1. film of tetragonal Ba2Nb5O9(001) on trigonal MgAl2C2(10-11): ML-r2SCAN+rVV10 with HSE06 band edges (remark: this method failed a lab check) electron barrier height 1.92 eV
2. film of hexagonal Ti(0001) on orthorhombic Sn2S3(001): ML-r2SCAN+rVV10 with HSE06 band edges (remark: this method failed a lab check) electron barrier height 0.54 eV
3. film of hexagonal NbGe2(10-10) on rhombohedral Ba3V2O8(01-12): ML-r2SCAN+rVV10 with HSE06 band edges (remark: this method failed a lab check) electron barrier height 0.89 eV
4. film of tetragonal Hf2Si(101) on tetragonal Ba4Sb2O(001): ML-r2SCAN+rVV10 with HSE06 band edges (remark: this method failed a lab check) electron barrier height 0.06 eV
5. film of cubic ZrB12(111) on tetragonal GeO2(100): ML-r2SCAN+rVV10 with HSE06 band edges (remark: this method failed a lab check) electron barrier height 0.03 eV
6. film of cubic Pt(100) on orthorhombic Sb2S3(100): ML-r2SCAN+rVV10 with HSE06 band edges (remark: this method failed a lab check) electron barrier height 1.05 eV
7. film of rhombohedral Ni3S2(21-31) on hexagonal GaN(10-10): ML-r2SCAN+rVV10 with HSE06 band edges (remark: this method failed a lab check) electron barrier height 1.38 eV
8. film of orthorhombic NbB(010) on cubic SrO(100): ML-r2SCAN+rVV10 with HSE06 band edges (remark: this method failed a lab check) electron barrier height 0.45 eV
9. film of W(100) (Pm-3n) on cubic FeS2(100): ML-r2SCAN+rVV10 with HSE06 band edges (remark: this method failed a lab check) electron barrier height 0.44 eV
10. P4/mmm MnPt(001) on I4/mcm SrS2(112): ML-r2SCAN+rVV10 with HSE06 band edges (remark: this method failed a lab check) electron barrier height 1.50 eV
11. film of trigonal SiTe2(0001) on trigonal Ge3N4(10-10): ML-r2SCAN+rVV10 with HSE06 band edges (remark: this method failed a lab check) electron barrier height 2.44 eV
12. film of orthorhombic Nb3B4(011) on cubic BN(110): ML-r2SCAN+rVV10 with HSE06 band edges (remark: this method failed a lab check) electron barrier height 2.95 eV
13. film of hexagonal LiPd(10-10) on cubic LiF(100): ML-r2SCAN+rVV10 with HSE06 band edges (remark: this method failed a lab check) electron barrier height 5.15 eV
14. Fm-3m Pt(111) on R-3m Sr2NI(0001): ML-r2SCAN+rVV10 with HSE06 band edges (remark: this method failed a lab check) electron barrier height 1.44 eV
15. film of hexagonal Ti(0001) on trigonal BaZnO2(0001): ML-r2SCAN+rVV10 with HSE06 band edges (remark: this method failed a lab check) electron barrier height 0.46 eV
16. film of cubic Ag(110) on SiO2(101) (P41212): ML-r2SCAN+rVV10 with HSE06 band edges (remark: this method failed a lab check) electron barrier height 3.35 eV
17. I4/mmm In(110) on P4/nmm LaSF(001): ML-r2SCAN+rVV10 with HSE06 band edges (remark: this method failed a lab check) electron barrier height -0.14 eV
18. film of trigonal PtSe2(0001) on tetragonal Sr4As2O(001): ML-r2SCAN+rVV10 with HSE06 band edges (remark: this method failed a lab check) electron barrier height 1.39 eV
19. film of hexagonal NbN(10-10) on tetragonal TeO2(101): ML-r2SCAN+rVV10 with HSE06 band edges (remark: this method failed a lab check) electron barrier height 2.10 eV
20. film of tetragonal In(101) on monoclinic TaON(100): ML-r2SCAN+rVV10 with HSE06 band edges (remark: this method failed a lab check) electron barrier height 0.31 eV
21. film of rhombohedral PtCoO2(11-20) on SiO2(101) (P41212): ML-r2SCAN+rVV10 with HSE06 band edges (remark: this method failed a lab check) electron barrier height 3.83 eV
22. film of monoclinic TaS3(10-2) on rhombohedral Ga7Te10(01-12): ML-r2SCAN+rVV10 with HSE06 band edges (remark: this method failed a lab check) electron barrier height 1.03 eV
23. film of hexagonal Ru(10-11) on orthorhombic ScAlN2(010) [wurtzite (10-10)]: ML-r2SCAN+rVV10 with HSE06 band edges (remark: this method failed a lab check) electron barrier height 2.18 eV
24. film of hexagonal Ti(10-10) on cubic TbN(100): ML-r2SCAN+rVV10 with HSE06 band edges (remark: this method failed a lab check; 4f levels left out) electron barrier height -0.30 eV